Neural-network predictions for possibly hypothetical materials (not simulated directly)

interface between crystalline W$_3$ZrC$_4$ and a-SiO$_2$ / ML-r2SCAN meta-GGA (remark: a learned potential made the glass; this method failed a lab check) / effective work function: 4.04 eV
MnCo3Si4 (space group R3) / ML-r2SCAN meta-GGA / plasma frequency: 0.76 eV